ML-r2SCAN+rVV10 gives monolayer phosphorene on Rh(111) an unrelaxed work of adhesion of 3.84 J/m^2. ML-DFT-r2SCAN predicts that amorphous SiO2/HfO2 with an oxide layer of 75% Yb and 25% Sc (remark: a learned potential made the glass; this method failed a lab check; the HfO2 is largely crystalline) has a ΔVth of -0.225 V. ML-DFT-r2SCAN gives Ti in the Ni matrix (T = 400 K) a free energy of grain boundary segregation of -0.44 eV. ML-r2SCAN+U and HSE06 predicts that MgV2O2F6 (P1) has an ε∞ of 2.63.